## technetium nickel germanide (TcNiGe) (space group P3m1, #156), (11$\bar{2}$0)-oriented surface
ML-DFT-r2SCAN results
NH$_3$ adsorption energy using the regularized-restored SCAN (r²SCAN) functional: -1.05 eV

## ordered Ga$_{0.5}$Al$_{0.5}$F$_3$ (space group R$\bar{3}$, #148), chlorine replacing fluorine
ML-r2SCAN with HSE06 band edges results
remark: further charges may be stable
(+/0) CTL above the VBM: 2.21 eV

## cobalt copper oxide (Co$_3$CuO) (space group P6$_3$/mmc, #194), (10$\bar{1}$0)-oriented surface
ML-DFT-r2SCAN results
surface formation energy: 1.45 J m-2

## Rb2RaBr4 (space group I-42d)
ML-r2SCAN+rVV10 results
CBM effective mass: 0.36 mₑ

## Y2TiIn4Ni2O15 (space group R3), N on O's site
ML-DFT-HSE06 results
remark: further charges may be stable
(+/0) CTL above the VBM: 1.27 eV

## In0.4375Ga0.5625P/InP on InP(001)
ML-HSE06+SOC results
remark: this method failed a lab check
valence band discontinuity ΔE$_v$ (positive if higher in In$_{0.4375}$Ga$_{0.5625}$P): 0.22 eV

## Ag3NSeS3 (space group R3c), Ag vacancy
ML-r2SCAN with HSE06 band edges results
remark: further charges may be stable
(+/0) CTL above the VBM: 0.21 eV

## glassy Se$_{76}$Ga$_{15}$As$_9$
an ML model of a learned potential results
density ρ: 4.34 g/cc

## In$_x$Ga$_{1-x}$As (x = 0.125)/Zn$_x$Mg$_{1-x}$Se (x = 0.625) heterojunction (substrate: GaAs(110))
ML-HSE06+SOC results
remark: this method failed a lab check
conduction band discontinuity ΔE$_c$ (positive if higher in Zn$_{0.625}$Mg$_{0.375}$Se): 0.30 eV

## Ga$_4$Ag$_2$In$_5$ intermetallic (space group P2/m, #10)
ML-DFT-r2SCAN results
bulk modulus K: 54 GPa

## CaCdB$_2$W$_3$O$_{14}$ (space group C2/c, #15)
ML-r2SCANh results
static dielectric constant: 10.2

## barium hafnium nitride (BaHfN$_2$) (space group P4/nmm, #129), magnesium replacing hafnium
ML-DD-RSH-CAM results
remark: further charges may be stable
(+/0) CTL above the VBM: 0.50 eV

## Ta$_2$VNi$_6$TeSe$_3$S$_2$ (space group Pnma, #62)
ML-DFT-r2SCAN results
intrinsic resistivity at 300 K: 103 uOhm cm

## Y3In4Ag9Rh4 (space group P63/mmc)
ML-DFT-r2SCAN results
ω$_p$: 3.34 eV

## lead platinum oxide (PbPt$_6$O$_8$) (space group Pm$\bar{3}$, #200)
ML-DFT-r2SCAN results
shear modulus of elasticity: 57 GPa

## InAs0.875Sb0.125/In0.0625Al0.9375As0.0625P0.1875Sb0.75 on GaSb(001)
ML-HSE06+SOC results
remark: this method failed a lab check
conduction band discontinuity ΔE$_c$ (positive if higher in In$_{0.0625}$Al$_{0.9375}$As$_{0.0625}$P$_{0.1875}$Sb$_{0.75}$): 1.16 eV

## V$_3$Pd/ZnO(000$\bar{1}$)
ML-r2SCAN with HSE06 band edges results
remark: this method failed a lab check
electron barrier height: 0.19 eV

## yttrium hafnium nitride (Y$_3$HfN$_4$) (space group C2/m, #12), (301)-oriented surface
ML-DFT-r2SCAN results
workfunction: 1.68 eV

## thorium indium nitride (Th$_2$InN) (space group P4/nmm, #129)
ML-DFT-r2SCAN results
estimated energy gap: 0.00 eV

## glassy PbO-Al$_2$O$_3$-WO$_3$ (molar ratio 70.1:14.9:14.9)
ML-r2SCAN+rVV10 results
remark: a learned potential made the glass
Young's modulus of elasticity: 38.4 GPa

## glassy Se$_{72}$Sb$_{19}$Ge$_9$
ML-r2SCAN+D3 results
remark: a learned potential made the glass
estimated E$_g$ (without band tails): 1.33 eV

## TiBaF6 (space group Fm-3m), (221) surface
ML-DFT-r2SCAN results
surface formation energy: 0.28 J m-2

## Hf(CN$_2$)$_2$ (space group C2/c, #15), hafnium-on-carbon antisite, at the chemical potential limit most favorable to the defect
ML-r2SCAN with HSE06 band edges results
remark: further charges may be stable
E$_{form}$ (E$_F$ at midgap): 3.05 eV

## GeS (space group Pnma, #62), lithium replacing germanium
ML-r2SCAN+rVV10 with HSE06 band edges results
remark: further charges may be stable
(0/-) CTL above the VBM: 0.06 eV

## Lu2Fe2C3 (space group C2/m)
ML-DFT-r2SCAN results
estimated energy gap: 0.00 eV

## Dy4InF2 (space group Cmcm), (011) surface
ML-DFT-r2SCAN results
surface formation energy: 0.94 J m-2

## cesium rubidium lithium fluoride (Cs$_3$Rb$_2$LiF$_6$) (space group C2/m, #12)
ML-r2SCAN+rVV10 results
formation energy: -2.94 eV/atom

## plutonium indium sulfide (Pu$_2$InS$_4$) (space group C2/m, #12), (131)-oriented surface
ML-DFT-r2SCAN results
ionization energy: 4.72 eV

## Hg$_x$Mg$_{1-x}$Te (x = 0.625)/Hg$_x$Zn$_{1-x}$Te (x = 0.4375) heterojunction (substrate: Cd$_{0.5625}$Mg$_{0.4375}$Te(001))
ML-HSE06+SOC results
remark: this method failed a lab check
conduction band discontinuity ΔE$_c$ (positive if higher in Hg$_{0.4375}$Zn$_{0.5625}$Te): 0.10 eV

## ScGa$_3$/GaAs(001)
ML-DFT-r2SCAN results
interfacial energy γ: 0.35 J m-2

## Si0.28125Ge0.71875/Ge on Si0.875Sn0.125(001)
ML-HSE06+SOC results
remark: this method failed a lab check
conduction band discontinuity ΔE$_c$ (positive if higher in Ge): 0.07 eV

## amorphous SiO$_2$–HfO$_2$ dielectric stack incorporating a layer of Ti–Y–O with cation fractions of 75% Ti and 25% Y
ML-DFT-r2SCAN results
remark: a learned potential made the glass; this method failed a lab check; the HfO2 is largely crystalline
V$_t$ shift: -0.119 V